These calculated values have been blurred a little, so none is exact.

For Zn on Al's site next to interstitial H in alpha-Al2O3 (R-3c), the charge-state transition level (2+/+) referenced to the VBM expected from approximate PBE0 is about 0.56 eV.
Going by approximate hybrid DFT (HSE06), the charge-state transition level (+/0) referenced to the VBM for a nearest-neighbor Nb_Hf–In_Hf pair in monoclinic HfO2 should be about 0.7 eV.
Approximate DFT (r2SCAN) | a nearest-neighbor Vac_O–Si_Al pair in rhombohedral LaAlO3 | charge-state transition level (3+/2+) referenced to the VBM | 2.9 eV
Applied to N on O's site next to a vacancy of O in cubic Sc2O3 (Ia-3), approximate hybrid DFT (HSE06) gives the acceptor ionization energy (0/-) as 4.7 eV.
Within the approximate DFT (r2SCAN) approximation, the charge-state transition level (3+/2+) referenced to the VBM for a nearest-neighbor P_In–P_In pair in InP (remark: at or just beyond a band edge in HSE06) takes the value about -0.49 eV.
For reference, the approximate hybrid DFT (HSE06) charge-state transition level (+/0) referenced to the VBM for a nearest-neighbor Ge_Si–F_C pair in 4H-SiC is 2.8 eV.
The predicted charge-state transition level (+/0) referenced to the VBM for Ga on Hf's site next to Y on Zr's site in HfZrO4 (Pc, an ordered alloy) (remark: the host may rearrange around Ga_Hf–Y_Zr(+1)), using approximate PBE0, is 1.24 eV.
Checked the approximate PBE0 acceptor ionization energy (0/-) for a nearest-neighbor Y_Zr–Ti_Hf pair in monoclinic HfZrO4 (Pc, #7, atomically ordered alloy) and got about 1.4 eV.
Using approximate hybrid DFT (HSE06), we find that the charge-state transition level (2-/4-) referenced to the VBM for a nearest-neighbor Si_Al–Ca_Al pair in alpha-Al2O3 (R-3c, #167) (remark: some electrons of Ca_Al–Si_Al(-4) may be the host's own; the host may rearrange around Ca_Al–Si_Al(-4)) is 8.07 eV.
Note that the approximate PBE0 charge-state transition level (4+/3+) referenced to the VBM for a nearest-neighbor Nb_Hf–C_O pair in baddeleyite-type HfO2 is about 2.5 eV.
Based on approximate DFT (r2SCAN), the charge-state transition level (0/2-) referenced to the VBM for Al on Ge's site next to N on Ge's site in diamond-cubic Ge (Fd-3m) is estimated at 0.24 eV.
For a nearest-neighbor Vac_Si–P_Si pair in 4H-SiC (remark: P_Si–v_Si can rearrange into a lower defect), the charge-state transition level (-/2-) referenced to the VBM at the approximate DFT (r2SCAN) level of theory is 1.6 eV.
Based on approximate DFT (r2SCAN), the charge-state transition level (2+/0) referenced to the VBM for a nearest-neighbor Vac_O–C_O pair in monoclinic HfZrO4 (Pc, #7, atomically ordered alloy) is estimated at about 2.22 eV.
